# Machine-learning estimates for possibly hypothetical materials (not simulated directly)

Task: estimate the ML-r2SCAN result for a single aluminum impurity atom in Sn in Fd-3m, No. 227.
Answer: solution energy referenced to the solute's elemental chemical potential 0.39 eV

Task: estimate the ML-r2SCAN result for a single tin impurity atom in face-centered cubic Rh.
Answer: solution energy referenced to the solute's elemental chemical potential -0.70 eV

Q: What does ML-r2SCAN give for a single tellurium impurity atom in fcc Pd?
A: The solution energy referenced to the solute's elemental chemical potential is -0.84 eV.

Q: What does ML-r2SCAN give for a single silver impurity atom in W in Im-3m, No. 229?
A: The solution energy referenced to the solute's elemental chemical potential is 2.68 eV.

Task: estimate the ML-r2SCAN+rVV10 result for a single aluminum impurity atom in La in C2/m, No. 12.
Answer: solution energy referenced to the solute's elemental chemical potential -0.60 eV

Task: estimate the ML-r2SCAN result for a single selenium impurity atom in Mg in P6_3/mmc, No. 194.
Answer: solution energy referenced to the solute's elemental chemical potential -0.83 eV

Q: What does ML-r2SCAN give for a dilute Al solute in Ga in I41/amd?
A: The solution energy referenced to the solute's elemental chemical potential is 0.25 eV.

Task: estimate the ML-r2SCAN+rVV10 result for a dilute boron substitutional in P in Cmce, No. 64.
Answer: solution energy referenced to the solute's elemental chemical potential 0.88 eV

Q: What does ML-r2SCAN+rVV10 give for a single manganese impurity atom in Bi-II?
A: The solution energy referenced to the solute's elemental chemical potential is 0.73 eV.

Q: What does ML-r2SCAN give for a single antimony impurity atom in Hf in Im-3m, No. 229?
A: The solution energy referenced to the solute's elemental chemical potential is -1.01 eV.

Q: What does ML-r2SCAN give for a single silver impurity atom in Ru in P6_3/mmc, No. 194?
A: The solution energy referenced to the solute's elemental chemical potential is 2.03 eV.

Task: estimate the ML-r2SCAN result for a single scandium impurity atom in bcc Ta.
Answer: solution energy referenced to the solute's elemental chemical potential 0.85 eV

Task: estimate the ML-r2SCAN result for a single strontium impurity atom in Ag in P6/mmm, No. 191.
Answer: solution energy referenced to the solute's elemental chemical potential -0.06 eV